crystal & space group & system & method & surface energy per unit area [J/m²] \\
\hline
Sr2CuO2I & R-3m & (01-12) surface & ML-r²SCAN & 0.4 \\
ScTi₂Ge₃ & Cmcm, #63 & (111) face & ML-r²SCAN & 1.3 \\
Ta₇V & R3̄m, #166 & (011̄5) face & ML-GGA-PBEsol & 2.8 \\
ScAu2Zn & Fm-3m & (111) surface & ML-r²SCAN & 1.2 \\
Nb6Co5 & C2/m & (010) surface & ML-r²SCAN & 2.5 \\
Ga₂Pd₃Cd & P4mm, #99 & (111) face & ML-r²SCAN & 1.1 \\
La₅Ni₄ & C2/m, #12 & (101) face & ML-r²SCAN & 0.8 \\
Rb₂TeO₄ & Pnma, #62 & (012) face & ML-r2SCAN+rVV10 & 0.4 \\
Cd4Zr3O10 & P21/c & (100) surface & ML-r²SCAN & 1.1 \\
PdMo6Te6 & C2 & (22-3) surface & ML-r2SCAN+rVV10 & 0.4 \\
LiSnP & P6₃mc, #186 & (101̄0) face & ML-r²SCAN & 0.6 \\
Pt₃Li₃Bi₄ & Fdd2, #43 & (001) face & ML-r²SCAN & 0.5 \\
SrPd₉Mg₂ & Fmmm, #69 & (111) face & ML-r²SCAN & 1.3 \\
La₃Y₃In₁₀CuIr & P2/m, #10 & (101̄) face & ML-r²SCAN & 0.9 \\
AgSn2Sb3 & Cc & (13-1) surface & ML-r2SCAN+rVV10 & 0.6 \\
AgInS2 & R-3m & (0001) surface & ML-r²SCAN & 0.4 \\
Sr₆Cu₄AgRh & P3̄m1, #164 & (0001) face & ML-r²SCAN & 0.4 \\
ZnSi₂ & Cmce, #64 & (150) face & ML-r²SCAN & 0.7 \\
BaPdO₃ & Pnma, #62 & (011) face & ML-r²SCAN & 0.7 \\
AlB15N8P8 & C2 & (001) surface & ML-r²SCAN & 0.9 \\
SrLa₂Se₄ & Fd3̄m, #227 & (311) face & ML-r²SCAN & 0.6 \\
HgAs₂GeTe₃S & Cm, #8 & (010) face & ML-r2SCAN+rVV10 & 0.4 \\
Mg₁₂Ta₂In₃P₃Se₁₆ & P1̄, #2 & (114̄) face & ML-r2SCAN+rVV10 & 0.5 \\
Ca5HgWO6F6 & P1 & (301) surface & ML-r²SCAN & 0.7 \\